According to ML-DFT (r2SCAN), amorphous SiO$_2$/HfO$_2$ with a mixed-oxide dipole layer (75% Ti, 25% P) (remark: a learned potential made the glass; this method failed a lab check; the HfO2 is largely crystalline) has a V$_t$ shift of -0.207 V.

According to ML-r²SCAN+rVV10, a hafnium pentatelluride (010)/gallium selenide (0001) (P6$_3$/mmc) junction (remark: this method failed a lab check) has a work of separation W$_{sep}$ of 0.21 J/m².

At the ML-r²SCAN+rVV10 level, C$_{14}$H$_{10}$FPO$_2$ (#4) shows an effective hole mass of 9.0 m₀.

At the ML-DFT (r2SCAN) level, the neutral point defect $\mathrm{V_{Y}}$ in Y$_2$TiGe$_3$ (#191) (at the Y-rich extreme) shows a defect formation energy of 3.22 eV.

According to ML-r²SCAN with hybrid band edges, the amorphous Dy$_{0.9}$Al$_{0.1}$O$_{1.09}$N$_{0.27}$/indium phosphide interface (remark: a learned potential made the glass; this method failed a lab check; 4f levels left out) has a conduction band offset (Dy$_{0.9}$Al$_{0.1}$O$_{1.09}$N$_{0.27}$ relative to InP) of 2.02 eV.

According to ML-DFT (r2SCAN), the (001) surface of YMgAlB$_6$ (#51) has a workfunction of 3.57 eV.

At the ML-r²SCAN and r²SCAN+rVV10 level, RbHfCu3Mo3Se6O4 (P3m1) shows a total (electronic + ionic) dielectric constant of 13.2.

At the ML-DFT (r2SCAN) level, La$_2$Ga$_6$Al (#164) shows a bare plasma frequency ω$_{pl}$ of 4.19 eV.

According to ML-DFT (r2SCAN), CuZrGa4 (Imm2) has a K$_0$ of 108 GPa.

According to ML-DFT (r2SCAN), Ca$_4$Y$_7$PdSe$_3$S$_7$ (#12) has a shear elastic modulus of 45.3 GPa.

At the ML-DFT (r2SCAN) level, the (101) surface of Bi2HgO4 (I4/mmm) shows an ionisation energy of 4.99 eV.

According to ML-HSE06 with spin–orbit coupling, In$_{0.3125}$Ga$_{0.6875}$As$_{0.8125}$P$_{0.1875}$/InGaAs (In content 6.25%) grown on InP(001) (remark: this method failed a lab check) has a conduction band offset (In$_{0.0625}$Ga$_{0.9375}$As relative to In$_{0.3125}$Ga$_{0.6875}$As$_{0.8125}$P$_{0.1875}$) of 0.03 eV.